Surrogate-model predictions

According to estimated HSE06, Cl on the N site beside As replacing a N atom in wurtzite AlN has a binding energy (positive if they attract) (As_N(0) + Cl_N(+2) → As_N–Cl_N(+2)) of 0.06 eV.